Be3Si3N in Fd-3m by ML-GGA-PBEsol -> density of states at the Fermi level 0.172 per eV per atom
Sr2As5Si3 in Ibam by ML-r²SCAN -> density of states at the Fermi level 0.205 per eV per atom
LiTe2 in R-3m by ML-r2SCAN+rVV10 -> density of states at the Fermi level 0.392 per eV per atom
AuV3Ru2 in P4/mmm by ML-r²SCAN -> density of states at the Fermi level 0.82 per eV per atom